These calculated values have been blurred a little, so none is exact.

With approximate hybrid DFT (HSE06), the (0 0 1) in-plane migration barrier for N hopping between interstitial positions in hexagonal La2O3 (-3 charge state) is about 1.0 eV.
The Schottky barrier height for holes obtained with approximate r2SCAN with HSE06 band edges for Mo3W on amorphous SiO2 (remark: a learned potential made the glass; doubtful) is about 5.0 eV.
The interface segregation energy with respect to a bulk-like site in InP that approximate DFT (r2SCAN) assigns to Se in place of As or P at the interface of In0.5Al0.5As on InP(001) (1.43×10¹⁴ per cm²) is 0.0 eV.
Turning to B on Si's site next to interstitial K in α-quartz SiO2 (P3221) (remark: the host may rearrange around B_Si–K_i(-2); some electrons of B_Si–K_i(-2) may be the host's own; the host may rearrange around K_i(-1)), the approximate PBE0 pair binding energy (> 0 is attractive) for (B_Si-K_i)^{-2} formed from B_Si^{-1} + K_i^{-1} amounts to about -0.75 eV.
Result for bilayer SnCPH3O3, approximate r2SCAN+rVV10 level, work of separation: 0.18 J/m2.
Density functional theory with approximate HSE06 + SOC puts the VBO (In0.5Ga0.5Sb − Al0.5625Ga0.4375As0.125Sb0.875) for the In0.5Ga0.5Sb/Al0.5625Ga0.4375As0.125Sb0.875 heterojunction, coherently strained to (001)-oriented AlSb at 0.22 eV.
Method: approximate hybrid DFT (HSE06); property: energy of the highest saddle point for an impurity jump; structure: the Hf–vacancy pair moving on the Al sublattice in zincblende AlAs (-2 charge state); value: about 1.0 eV.
In the approximate DFT (r2SCAN) description of substitutional B on Ge or Si sites at the Si0.75Ge0.25/Si(001) interface (1.69·10¹⁴ at./cm²) (remark: the alloy is an ordered stand-in), the interface segregation energy with respect to a bulk-like site in Si0.75Ge0.25 is 0.08 eV.
As for Al on Si's site next to N on O's site in ZrSiO4 (I41/amd), the pair binding energy (> 0 is attractive) for (Al_Si-N_O)^{-2} formed from Al_Si^{-1} + N_O^{-1} with approximate hybrid DFT (HSE06) comes out at about -0.4 eV.
The entry for Si hopping between interstitial positions in zincblende BN (+2 charge state) records the approximate DFT (r2SCAN) 3D migration energy barrier Em as about 4.71 eV.
For the transition level ε(+2/+1) measured from the VBM of a Mg dopant on a Ge site in α-quartz GeO2 (P3121, no. 152) (remark: the host may rearrange around Mg_Ge(+1); the host may rearrange around Mg_Ge(+2)), approximate hybrid DFT (HSE06) yields 0.4 eV.
With the approximate hybrid DFT (HSE06) functional, the interface segregation energy with respect to a bulk-like site in GaAs for the Al0.5Ga0.5As/GaAs(001) heterojunction with an interfacial Bi_As defect (1.56·10¹⁴ at./cm²) works out to -0.01 eV.
For reference, the approximate DFT (r2SCAN) energy of the highest saddle point for an impurity jump for the F–vacancy pair moving on the O sublattice in α-quartz O2Si (+1 charge state) (remark: r2SCAN's barrier changed by +0.31 eV from the smaller supercell to the larger, so it may not be converged in the cell's size; The r2SCAN search in 72 sites also met a path whose top is at only about 4.1 eV; At the highest saddle the closed shell isn't the lowest electronic state) is 4.79 eV.
Evaluating the VBO (In2Se3-tet − ZrSe2) for ZrSe2 on In2Se3-tet (remark: this method failed a lab check: barrier for holes) with approximate r2SCAN+rVV10 with HSE06 band edges gives 0.7 eV.
